crystal, space group, functional, VBM depth below vacuum [eV]
monoclinic Cs₃Bi₂V₃O₁₂(010), "Cc, #9", ML-r2SCAN, 5.41